- Pm-3m TbZn(100) on Pm-3m MgAu(110): ML-r2SCAN+rVV10 (remark: this method failed a lab check) work of separation W_sep 2.32 J m-2
- Ti(0001)/CuPN2(100): ML-r2SCAN+rVV10 (remark: this method failed a lab check) work of separation W_sep 5.01 J m-2
- cubic CdS(110)/MoO3(100): ML-r2SCAN+rVV10 (remark: this method failed a lab check) work of separation W_sep 0.20 J m-2
- BeTe(111)B/CaZrO3(100): ML-r2SCAN+rVV10 (remark: this method failed a lab check) work of separation W_sep 1.43 J m-2